Formula & Symmetry & Theory & Refractive index along the c axis at 589 nm \\
\hline
AsSF3 & Cmcm & ML-r²SCAN+rVV10 shifted to the HSE06 gap & 1.82 \\
LiMn2O4 & Imma & ML-r²SCAN+U shifted to the HSE06 gap & 2.46 \\
Cu2TiO3F2 & P4/nmm & ML-r²SCAN shifted to the HSE06 gap & 1.92 \\
K2HfBr2Cl4 & I4/mmm & ML-r²SCAN+rVV10 shifted to the HSE06 gap & 1.84 \\
Li2CaTa2NiO8 & Cmcm & ML-r²SCAN shifted to the HSE06 gap & 2.07 \\
KNaThBr6 & P-31c & ML-r²SCAN+rVV10 shifted to the HSE06 gap & 1.74 \\
Rb2CeAg2Se4 & C2/m & ML-r²SCAN+rVV10 shifted to the HSE06 gap & 2.88 \\
NaMgF3 & P6_3/mmc & ML-r²SCAN shifted to the HSE06 gap & 1.35 \\
SrBr2 & Pnma & ML-r²SCAN+rVV10 shifted to the HSE06 gap & 1.84 \\
Na3MnCr3O8 & R-3m & ML-r²SCAN+U shifted to the HSE06 gap & 1.94 \\
V2InO4 & Fddd & ML-r²SCAN+U shifted to the HSE06 gap & 2.27 \\
GaGeS & R-3m & ML-r²SCAN+rVV10 shifted to the HSE06 gap & 3.16 \\
NiF2 & P4_2/mnm & ML-r²SCAN shifted to the HSE06 gap & 1.58 \\
CsCaNpO4 & I4mm & ML-r²SCAN shifted to the HSE06 gap & 1.94 \\
Rb2Pa(PO4)2 & P-3 & ML-r²SCAN shifted to the HSE06 gap & 1.61 \\
CsYMnBr6 & P312 & ML-r²SCAN+U+rVV10 shifted to the HSE06 gap & 1.77 \\
MgPdF6 & R-3 & ML-r²SCAN+U shifted to the HSE06 gap & 1.76 \\
Sr4N2BrCl & R-3m & ML-r²SCAN shifted to the HSE06 gap with spin–orbit coupling & 2.22 \\
Zn3Bi2O6 & I4/mmm & ML-r²SCAN shifted to the HSE06 gap with spin–orbit coupling & 2.45 \\
Au2MoO4(SeO3)2 & Pnma & ML-r²SCAN shifted to the HSE06 gap & 2.19 \\
ScPuI6 & P-31m & ML-r²SCAN+rVV10 shifted to the HSE06 gap & 2.30 \\
YSbS3 & R3m & ML-r²SCAN shifted to the HSE06 gap with spin–orbit coupling & 3.42 \\
Cs4La3NpS8 & R-3m & ML-r²SCAN+rVV10 shifted to the HSE06 gap & 2.19 \\
tetragonal Tl3PbBr5 & - & ML-r²SCAN shifted to the HSE06 gap with spin–orbit coupling & 2.57 \\
CsNaHfS3 & Cmcm & ML-r²SCAN shifted to the HSE06 gap & 2.38 \\
TlAl3As4 & Pmn2_1 & ML-r²SCAN+rVV10 shifted to the HSE06 gap & 3.65 \\
CsInFe2I8 & P-1 & ML-r²SCAN+U+rVV10 shifted to the HSE06 gap & 2.43 \\
Dy3SiH3Se4O7 & P4/nmm & ML-r²SCAN shifted to the HSE06 gap & 2.26 \\
KGdZnS3 & Cmcm & ML-r²SCAN+rVV10 shifted to the HSE06 gap & 2.30 \\
AgPbF5 & Immm & ML-r²SCAN shifted to the HSE06 gap & 1.88 \\
Tb(OH)3 & P63/m & ML-r²SCAN shifted to the HSE06 gap & 1.75 \\
Ra6Sn3Te4Se12S12 & P-1 & ML-r²SCAN+rVV10 shifted to the HSE06 gap & 3.11 \\